These calculated values have been blurred a little, so none is exact

4H-SiC [P63mc], O on C's site next to P on C's site; approximate DFT-HSE06; pair binding energy for (O_C-P_C)⁺¹ from O_C⁰ + P_C⁺¹ (energy cost of separating the pair) 1.03 eV
beta-Si3N4 [P63/m], boron substitutional on silicon paired with a magnesium substitutional on silicon (B_Si–Mg_Si); approximate DFT-HSE06; pair binding energy for Fermi energy at the conduction band edge (energy cost of separating the pair) -1.04 eV